These calculated values have been blurred a little, so none is exact

approximate HSE predicts that Au hopping between interstitial positions in 4H-SiC (1+ charge state) has an Em in the (0 0 1) plane of 1.16 eV.

approximate r²SCAN gives vacancy-assisted diffusion of substitutional Mg on Hf sites in monoclinic HfO2 (6- charge state) (remark: The guest and the vacancy have formal charges of one sign, so they may repel, and be kept together only by the definition) a [0 0 1] migration barrier of 2.26 eV.